To the reader: each result here is what a machine-learned model estimates the named functional would give, not a calculation or measurement. Some random noise has been added.

Entry for an extra platinum atom between lattice sites at the interface that SiGe (001) forms with GdSi (remark: an idealized interface): estimated DFT (r2SCAN) interfacial dopant segregation energy = about -4.1 eV.
Based on estimated DFT (r2SCAN), the interface segregation energy for the Hf_i defect where amorphous Al₀.₆Si₀.₄O₁.₇ meets Si (001) (remark: an idealized interface; a learned potential made the glass) is estimated at about 0.1 eV.
Entry for Re on Ge's site next to interstitial Zn in diamond-cubic Ge (Fd-3m): estimated hybrid DFT (HSE06) binding energy E_b (> 0 is attractive) for neutral defects = 2.25 eV.
For a defect pair of a La vacancy and La-site Mo in rhombohedral lanthanum aluminate (No. 167), the E$_b$ (energy cost of separating the pair) for neutral defects at the estimated hybrid DFT (HSE06) level of theory is about 1.4 eV.
Method: estimated hybrid DFT (HSE06); property: association energy (positive means attraction) for neutral defects; structure: the vacancy–Li complex (Va(As)–Li(B)) in cubic boron arsenide; value: 2.54 eV.
